Compound	Symmetry	Theory	Absorption of a small sphere in water (700 to 1350 nm) [μm²/μm³]
HfCr2Mn	F-43m	ML-r2SCAN	5.12